Machine-learning estimates, not calculations

ZrTe3(001) [P21/m] covered by V2C(110) [Pbcn] by estimated r²SCAN+rVV10 → work of separation W_sep 2.68 J m-2